Surrogate-model predictions (not calculations)

When Pd4Ag8Sr in I4/mmm, #139 is calculated with ML-r2SCAN, the reflectance at a wavelength of 550 nm is 54 %.
When ZnAuCa in P63/mmc, #194 is calculated with ML-r2SCAN, the reflectance at a wavelength of 550 nm is 64 %.